Estimated by a model fitted to DFT

| crystal | method | remark | work of separation W_sep [J/m^2] |
|---|---|---|---|
| thorium monotelluride (111) (Pm-3m)/NbPd3(101) (I4/mmm) junction | ML-predicted r2SCAN+rVV10 | - | 3.37 |
| SrPd2(100) (Fd-3m)/V3B4(001) (Immm) junction | ML-predicted r2SCAN+rVV10 | - | 2.99 |
| I-42d CuPN2(110) on Pnma CuSbS2(001) | ML-predicted r2SCAN+rVV10 | - | 1.03 |
| Fm-3m ZrN(100) on Fm-3m PtSn2(111) | ML-predicted r2SCAN+rVV10 | - | 1.35 |
| P63/mmc Zn(10-10) on P63/mmc MoS2(0001) | ML-predicted r2SCAN+rVV10 | this method failed a lab check: work of separation | 0.4 |
| dititanium oxide (0001) (P-3m1)/lanthanum oxide (01-11) (P-3m1) junction | ML-predicted r2SCAN+rVV10 | this method failed a lab check: work of separation | 1.93 |
| cesium tellurium chloride (110) (Fm-3m)/hafnium oxide (110) (Pca21) junction | ML-predicted r2SCAN+rVV10 | - | 0.44 |
| cobalt(10-11) (P63/mmc)/TmMg(100) (Pm-3m) junction | ML-predicted r2SCAN+rVV10 | - | 3.33 |
| Nb5Ge3(110) (I4/mcm)/Hf3Te2(001) (I4/mmm) junction | ML-predicted r2SCAN+rVV10 | - | 1.23 |
| Pnnm PtO2(010) on Fm-3m SrS(100) | ML-predicted r2SCAN+rVV10 | - | 1 |
| ruthenium(10-11) (P63/mmc)/Nb3Pt(100) (Pm-3n) junction | ML-predicted r2SCAN+rVV10 | - | 5.56 |
| hafnium dihydride (101) (I4/mmm)/SrZrN2(10-14) (R-3m) junction | ML-predicted r2SCAN+rVV10 | this method failed a lab check: work of separation | 1.15 |
| indium monosulfide (010) (Pnnm)/titanium disulfide (0001) (P-3m1) junction | ML-predicted r2SCAN+rVV10 | - | 0.23 |
| rutile-type silica(110)–calcium(001) interface | ML-predicted r2SCAN+rVV10 | this method failed a lab check: a work of adhesion's change between two substrates | 1.37 |
| niobium triselenide (001) (P21/m)/Ti4O5(101) (I4/m) junction | ML-predicted r2SCAN+rVV10 | - | 2.55 |
| P-3m1 TiS2(0001) on Fm-3m TbN(100) | ML-predicted r2SCAN+rVV10 | - | 0.99 |
| iridium oxide (110) (P42/mnm)/ScNiBi(100) (F-43m) junction | ML-predicted r2SCAN+rVV10 | this method failed a lab check: work of separation | 3.11 |
| Cmcm Hf3AlN(010) on P4/mmm NbRu(101) | ML-predicted r2SCAN+rVV10 | - | 4.56 |
| P-6m2 TaN(11-20) on P63/mmc Mg(10-10) | ML-predicted r2SCAN+rVV10 | - | 2.98 |
| V3Sn(111) (Pm-3n)/scandium oxysulfide (0001) (P63/mmc) junction | ML-predicted r2SCAN+rVV10 | this method failed a lab check: work of separation | 1.8 |
| RbLaS2(0001) (R-3m)/nickel titanate (0001) (R-3) junction | ML-predicted r2SCAN+rVV10 | - | 0.77 |
| lead iodide (0001) (P63mc) [4H polytype]/sodium sulfide (111) (Fm-3m) junction | ML-predicted r2SCAN+rVV10 | - | 0.24 |
| molybdenum(110) (Im-3m)/scandium arsenide (100) (Fm-3m) junction | ML-predicted r2SCAN+rVV10 | - | 2.7 |
| Pnma ThSe2(101) on Pnma LaYO3(001) | ML-predicted r2SCAN+rVV10 | - | 1.21 |
| Cu(111) on LaInO3(010) (orthorhombic perovskite structure) | ML-predicted r2SCAN+rVV10 | this method failed a lab check: a work of adhesion's change between two substrates | 2 |
| K2PtS2(001) (Immm)/tantalum oxynitride (100) (P21/c) junction | ML-predicted r2SCAN+rVV10 | - | 0.57 |
| hafnium digermanide (001) (Cmcm)/lithium(100) (Im-3m) junction | ML-predicted r2SCAN+rVV10 | - | 1.88 |
| Nb21S8(100) (I4/m)/thallium(10-10) (P63/mmc) junction | ML-predicted r2SCAN+rVV10 | - | 1.69 |
| V3Ge(100) (Pm-3n)/palladium monosilicide (101) (Pnma) junction | ML-predicted r2SCAN+rVV10 | - | 3.44 |
| beryllium oxide (11−20)–calcium(001) interface | ML-predicted r2SCAN+rVV10 | this method failed a lab check: a work of adhesion's change between two substrates | 0.52 |
| Ba2ZnN2(101) (I4/mmm)/silver indium sulfide (110) (I-42d) junction | ML-predicted r2SCAN+rVV10 | - | 0.57 |
| tantalum nitride (100) (Fm-3m)/calcium magnesium nitride (0001) (P-3m1) junction | ML-predicted r2SCAN+rVV10 | this method failed a lab check: work of separation | 1.59 |